At the ML-r2SCAN level, the Ag_Ti + Ti_Ag antisite pair in Ag2 Cr1 S6 Ti2 (space group C2/m) (charge: 0) shows an energy cost of swapping two nearby atoms of 1.8 eV.
According to ML-r2SCAN+rVV10, Bi and Ge on each other's sites in Bi4GeSe7 (space group P-3m1) (charge: 0) has an energy cost of swapping two nearby atoms of 0.0 eV.